Machine-learning estimates, not calculations

film of MAX-phase Zr₂InN (0001) on orthorhombic Zr₃AlN (001) by ML-r²SCAN+rVV10 -> work of separation per unit area 3.52 J/m^2
film of orthorhombic Ag₃PS₄ (100) on triclinic HfZrO₄ (101) [baddeleyite (-101)] by ML-r²SCAN+rVV10 -> work of separation per unit area 0.81 J/m^2
film of hexagonal YB₂ (112̄0) on cubic Li₂S (110) by ML-r²SCAN+rVV10 (remark: this method failed a lab check: work of separation) -> work of separation per unit area 1.37 J/m^2
film of hexagonal ScTe (101̄1) on face-centered cubic Rh (100) by ML-r²SCAN+rVV10 -> work of separation per unit area 3.9 J/m^2